Predictions of a model fitted to DFT for real and hypothetical materials (not simulated directly):

Sr2Ag2O3 [C2/m], (10-1) surface
functional: an ML model of the study of adsorption in HSE06 (starting from r2SCAN's structures)
adsorption energy of CO by HSE06: -0.7 eV

CoAl6Ge2 [P-62m], (10-10) surface plane
functional: ML-RPBE
adsorption energy of N by RPBE: -0.6 eV

Y3ZrTi12Ge8 [Cmcm], (130) surface plane
functional: ML-RPBE
adsorption energy of H by RPBE: -1.2 eV

Mg4Au5Sn [P4/mmm], (102) surface plane
functional: an ML model of the study of adsorption in HSE06+D4 (starting from r2SCAN's structures)
adsorption energy of CO by HSE06+D4: -0.5 eV

LaMnAlGe2 [I-4m2], (100) surface plane
functional: ML-RPBE
adsorption energy of H by RPBE: -0.3 eV

Ti2NbGe [Cmcm], (150) surface plane
functional: ML-RPBE
adsorption energy of H by RPBE: -1.1 eV

Mg34Zn12N11 [Cmmm], (111) surface plane
functional: ML-RPBE
adsorption energy of N by RPBE: -0.5 eV

Ti5La3 [P6_3/mcm], (0001) surface plane
functional: an ML model of the study of adsorption in HSE06+D4 (starting from r2SCAN+rVV10's structures)
adsorption energy of CO by HSE06+D4: -3.4 eV